Surrogate-model predictions

ordered Hf0.5Zr0.5O2 (Pc), substitutional Cd on the Zr site next to a F interstitial, long-range-ordered alloy by ML-estimated HSE06 hybrid DFT -> E_bind (Fermi energy at the conduction band edge, positive if bound) 0.16 eV
monoclinic HfO2 (P21/c), Ti on Hf's site next to W on Hf's site by ML-estimated HSE06 hybrid DFT -> E_bind (Fermi energy at mid-gap, positive if bound) 0.16 eV
beta-Ga2O3 (C2/m), substitutional Te on the O site next to a N interstitial by ML-predicted HSE06 hybrid DFT -> E_bind ((Te_O–N_i)^5+ formed from Te_O^3+ + N_i^2+, positive if bound) -0.69 eV
InGaZnO4 (P2/m), substitutional Li on the Zn site next to substitutional P on the O site, long-range-ordered alloy by estimated HSE06 hybrid DFT -> E_bind (Fermi energy at the conduction band edge, positive if bound) -0.56 eV
rutile SnO2, substitutional Re on the Sn site next to a H interstitial by surrogate HSE06 hybrid DFT -> E_bind (neutral pair from neutral constituents, positive if bound) -0.21 eV
InP, substitutional C on the P site next to substitutional Ga on the P site by surrogate HSE06 hybrid DFT -> E_bind ((C_P–Ga_P)^2- formed from C_P^- + Ga_P^-, positive if bound) -0.02 eV
quartz-type GeO2, substitutional Mn on the Ge site next to substitutional N on the O site by estimated HSE06 hybrid DFT -> E_bind (Fermi energy at mid-gap, positive if bound) 0.95 eV
wurtzite GaN (P63mc), Cl on N's site next to Li on Ga's site by estimated HSE06 hybrid DFT -> E_bind (neutral pair from neutral constituents, positive if bound) 7.26 eV
beta-Si3N4, substitutional Na on the Si site next to a K interstitial by estimated HSE06 hybrid DFT -> E_bind ((Na_Si–K_i)^+ formed from Na_Si^0 + K_i^+, positive if bound) 0.97 eV
4H-SiC, substitutional Cr on the C site next to substitutional Ti on the C site by ML-HSE06 hybrid DFT -> E_bind ((Cr_C–Ti_C)^+ formed from Cr_C^+ + Ti_C^0, positive if bound) 0.54 eV
c-In2O3, substitutional Na on the In site next to substitutional Sn on the In site by estimated HSE06 hybrid DFT -> E_bind ((Na_In–Sn_In)^- formed from Na_In^2- + Sn_In^+, positive if bound) 0.89 eV
wurtzite ZnO (P63mc), P on O's site next to Sc on Zn's site by ML-predicted HSE06 hybrid DFT -> E_bind ((P_O–Sc_Zn)^2+ formed from P_O^+ + Sc_Zn^+, positive if bound) -0.5 eV